ML estimates for possibly hypothetical materials:

triclinic Nb2Ag15Sn2As3Pt2S28 (space group P-1) was studied in ML-r2SCAN+rVV10, where its hole effective mass m_h* equals 2.3 mₑ.
Zn4SnO5 (space group Pbca) was studied in ML-r2SCAN+rVV10, where its hole effective mass m_h* equals 2.2 mₑ.
Li5Er4Si4O16F (space group I-4) was studied in ML-r2SCAN, where its hole effective mass m_h* equals 10 mₑ.
Within ML-r2SCAN+rVV10, trigonal Na3Sr2PaTe6 (space group P-3m1) is found to have a hole effective mass m_h* of 1.5 mₑ.
Within ML-r2SCAN+U, Sr2Mo(CO3)F5 (space group P21/c) is found to have a hole effective mass m_h* of 29 mₑ.
CrFe7O10F6 (space group C2/m) was studied in ML-r2SCAN+U, where its hole effective mass m_h* equals 2.8 mₑ.
Within ML-r2SCAN, orthorhombic PbSbO2Br (space group Cmcm) is found to have a hole effective mass m_h* of 1.4 mₑ.
SrCaNF (space group R3m) was studied in ML-r2SCAN, where its hole effective mass m_h* equals 9 mₑ.
Within ML-r2SCAN, monoclinic Na3Y3Si2Sn4O18 (space group C2/c) is found to have a hole effective mass m_h* of 10 mₑ.
Within ML-r2SCAN, monoclinic SnCdF6 (space group C2/m) is found to have a hole effective mass m_h* of 2.8 mₑ.
Within ML-r2SCAN+rVV10, monoclinic Nd2Ge2O5(OH)4 (space group Cc) is found to have a hole effective mass m_h* of 9 mₑ.
Within ML-r2SCAN+rVV10, averaged at 300 K, orthorhombic Ba5Sb2O2 (space group Ima2) is found to have an average effective mass of holes of 0.7 mₑ.